compound	symmetry	case	method	remark	result
Rb₄Si₃Hg₆GeS₁₆	P-1	(001) facet, from the bulk band edges	ML-r²SCAN+rVV10	-	valence band maximum below the vacuum level 5.3 eV
ML PtS₂ on an Os(0001) electrode	-	-	ML-r²SCAN+rVV10 with HSE06 band edges	this method failed a lab check	n-type barrier height 1.3 eV
Er(10-10) [P6₃/mmc]/BAs(111)B [F-43m] interface, coincidence cell 2	-	-	ML-r²SCAN+rVV10 with HSE06 band edges	this method failed a lab check; 4f levels left out	n-type barrier height 1.1 eV
a-Si₀.₄₇Mg₀.₃₇Ca₀.₁₆Ox	-	-	ML-r2SCAN	a learned potential made the glass	low-frequency dielectric constant 8